formula, space group, case, method, remark, result
Mg2MoPd, P4/mmm, (0 0 1) surface plane, ML-RPBE, -, ΔE_H (RPBE) -0.2 eV
germanium (Ge), I41/amd, dilute V impurity, ML-r²SCAN, -, ΔH_sol (elemental solute reference) 0.5 eV
BaGdO2F, Imma, -, ML-r²SCAN, without LO-TO splitting, top zone-centre optical mode 589 cm⁻¹
In2O3(01−12) (corundum structure)/Zn(0001) interface, -, -, ML-r2SCAN+rVV10 with HSE06 band edges, -, n-type SBH -0.2 eV
bilayer NbOsTe4, -, -, ML-r2SCAN+rVV10, this method failed a lab check, separation energy per unit area 0.37 J/m^2
monolayer BiOBr/IrO2(110) interface, -, -, ML-r2SCAN+rVV10 with HSE06 band edges, this method failed a lab check, n-type SBH 0.1 eV
Mn2Pd2Al, I4/mmm, -, ML-r²SCAN, -, intraband plasma frequency 4.3 eV
TeFAt, P21/c, (1 0 0) surface plane, ML-r2SCAN+rVV10, -, ionisation energy 5.8 eV
LiGa2AsS2, I-4m2, -, ML-r2SCAN and r2SCAN+rVV10, -, static k value 9
Th2Al2CN10, R3, -, ML-r²SCAN, -, hole eff. mass 1.9 m_0
Mg2Hg2OF6, Fd-3m, -, ML-r²SCAN, -, hole eff. mass 5 m_0
non-crystalline Mg25Si39Se36 (at.%), -, -, ML-r²SCAN, a learned potential made the glass, ε(0) 11